Rough figures, taken from calculations and perturbed at random.

Note on a Sr$_x$Pb$_{1-x}$HfO$_3$ (x = 0.5)/PbZrO$_3$ heterostructure, pseudomorphic on PbZrO$_3$(001) (remark: this method failed a lab check: barrier for electrons): E$_c$(second layer) - E$_c$(first layer) with approximate dielectric-dependent hybrid with spin–orbit coupling is -0.85 eV.
The entry for the (Cu$_{i}$ + Ga$_{Al}$) complex in alpha-alumina (#167) records the approximate HSE06 binding energy for neutral pair from neutral constituents (isolated defects minus complex) as about 0.8 eV.
The approximate r²SCAN+rVV10 with HSE06 band edges result for the E$_c$(film) - E$_c$(substrate) of R-3c AlF3(10-14) on I-42d ZnSnAs2(110) is 3.46 eV.
Here the Schottky barrier height for holes for Mo$_2$C on top of Ga$_2$AsP(001) (remark: this method failed a lab check: a barrier's change between two contacts on one III–V crystal; this method failed a lab check: a barrier's change between two nitrides or other such compounds on Si or Ge) is given by approximate r²SCAN with HSE06 band edges as 0.92 eV.
Q: What is the approximate HSE06 change in band offsets (germanium relative to silicon) for C incorporated on Ge or Si sites at the boundary between the Ge layer and the underlying Si(110) (2D concentration of 1.59×10¹⁴ atoms per cm²)? A: about 0.00 eV.
The entry for cubic TiC(100) deposited on orthorhombic NdGaO$_3$(001) (remark: this method failed a lab check: a barrier's change between two metals on one substrate; 4f levels left out) records the approximate r²SCAN+rVV10 with HSE06 band edges Schottky barrier height for electrons as 2.05 eV.
Based on approximate r2SCAN, the migration barrier in all three dimensions for Sb interstitial migration in cubic gallium phosphide (GaP) (#216, zinc-blende, charge state +1) is estimated at 1.45 eV.
At the approximate r²SCAN+rVV10 with HSE06 band edges level, the E$_v$(film) - E$_v$(substrate) for the orthorhombic V$_2$MoO$_8$(010)/cubic GaAs(110) heterojunction is -1.08 eV.
Entry for boron replacing germanium or silicon at the interface between the Ge layer and the Si$_{0.25}$Ge$_{0.75}$(001) substrate (2D concentration of 1.59×10¹⁴ atoms per cm²) (remark: the alloy is an ordered stand-in): approximate r2SCAN segregation energy E$_{seg}$ from the Si$_{0.25}$Ge$_{0.75}$ interior = 0.0 eV.
If you need the E$_v$(film) - E$_v$(substrate) for the cubic CdS(110)/ferroelectric orthorhombic HfO$_2$(110) heterojunction, approximate r²SCAN+rVV10 with HSE06 band edges gives 1.51 eV.
What does approximate HSE06 give for the binding energy for neutral pair from neutral constituents (isolated defects minus complex) of the (Sr$_{La}$ + N$_{O}$) complex in A-type lanthanum oxide (remark: the host may rearrange around N_O–Sr_La(0))? about 1.93 eV.
Evaluating the binding energy for neutral pair from neutral constituents (isolated defects minus complex) for Cl on Te's site next to Ga on Cd's site in zinc-blende CdTe (F-43m) with approximate HSE06 gives about 0.6 eV.
Evaluating the segregation energy relative to bulk silicon for GaP on Si(001) with Se incorporated on Si sites at the interface (2D concentration of 0.84×10¹⁴ atoms per cm²) with approximate r2SCAN gives about -0.2 eV.
If approximate HSE06 is used for the (Ga$_{In}$ + F$_{O}$) complex in bixbyite indium oxide (#206), the resulting binding energy for E$_F$ at the CBM (isolated defects minus complex) is about 0.51 eV.
The value we adopt for the approximate HSE06 with spin–orbit coupling electron Schottky barrier shift Δφ$_{Bn}$ of substitutional P on Si site 1 of plane 2, with 4 Si nearest neighbors, in sample 4 of an amorphous Hf$_{0.50}$Si$_{0.50}$ contact to Si is about -0.4 eV.
For a-HfSiO$_4$ with a crystalline MoTiN$_2$ metal gate, interfacial oxygen 2 nm⁻² (remark: a learned potential made the glass), the work of separation with slabs frozen at the interface geometry at the approximate r2SCAN level of theory is about 1.53 J/m2.
Turning to diffusion of Sc-site La via Sc vacancies in cubic scandium oxide (Sc$_2$O$_3$) (#206, bixbyite, charge state -3), the approximate r2SCAN migration barrier in all three dimensions amounts to about 2.53 eV.
